These calculated values have been blurred a little, so none is exact

crystal	symmetry	system	functional	result
β-Ga2O3	-	nearest-neighbor In_Ga–S_O pair	approximate HSE06	binding energy (positive if they attract) (between neutral defects) -0.33 eV
ZnO	P63mc	Si migration by the vacancy mechanism, wurtzite, on Zn's site, paired with a vacancy of Zn, charge 0	approximate HSE06	migration barrier (within the (0 0 1) plane) 2.66 eV